Approximate values: calculated results with some random noise added.

The approximate HSE06 value of the metastable transition level below conduction band (0/-1) for W on Hf's site next to a vacancy of Zr in HfZrO4 (Pc, an ordered alloy) (remark: a level of W_Hf–v_Zr may be missing) is about 4.1 eV.
The short answer is that the approximate HSE06 (Ansatz, on a learned potential's structure, coarse mesh) segregation energy per defect for a (20-21) grain boundary in Ru with S in hole 1 and O for its roomy atom is -1.8 eV.
The approximate r2SCAN (Ansatz, on a learned potential's structure, coarse mesh) result for the segregation energy per defect of a Σ = 11 (332) grain boundary in copper modeled in a 2-fold cell with an interstitial carbon impurity at site 1 is -1.46 eV.
We report the approximate r2SCAN upper bound on the migration barrier (in all three dimensions) for migration of the Fe interstitial in monoclinic zirconia (P2₁/c, +3 charge state, unpaired electrons: 3) (remark: If the spin changes on the way, to 5 unpaired electrons, the barrier in r2SCAN could be as low as 2.87 eV; If the spin changes on the way, to 5 unpaired electrons, the barrier in HSE06 could be as low as 2.59 eV) as about 3.28 eV.
The approximate r2SCAN prediction for the transition level above valence band (+2/0) of Mg_Hf-N_O in monoclinic HfZrO₄ (HZO) (Pc, compositionally ordered alloy) (remark: the host may rearrange around Mg_Hf–N_O(0)) is 1.04 eV.
The approximate HSE06 functional places the transition level above valence band (+5/+1) for C on O's site next to La on Hf's site in HfO2 (Pca21) (remark: the host may rearrange around C_O–La_Hf(+5); C_O–La_Hf(+5) may not be converged) at 2.9 eV.
For F_O-Sr_Hf in o-hafnium oxide (Pca2₁), approximate r2SCAN gives the lowest energy found relative to the nearest pair (charge -1, 4.46 Å apart) as 0.61 eV.
Approximate HSE06 puts the metastable transition level below conduction band (+1/0) for Hf_Al-Hᵢ in w-aluminum nitride at about 4.6 eV.
